Estimates, from a fitted model

# ML-estimated band-gap energy [electronvolts]
Ga2Se0.05S2.95: 2.98
Hg4TlSe3: 0.84
Fe2NdTa3O12: 2.23
TaZnTe2W2N5: 0.99
Sb2S2.99O0.01 (No. 62): 1.71
Sn0.95Ge0.05ZrSe3 (No. 62): 1.02
GdIn2.95Ge0.05S6: 1.23
KCr5Te8: 0.24